# ML estimates for known or invented materials (not first-principles results)

formula; space group; system; method; remark; energy of defect formation with the Fermi level at the gap centre [eV]
Ge₃TeSe₂; P3m1, no. 156; Cr at the Ge position (Cr_Ge), at the allowed chemical potentials that minimize its formation energy; ML-r2SCAN+rVV10 with HSE06 band edges; further charges may be stable; 0.60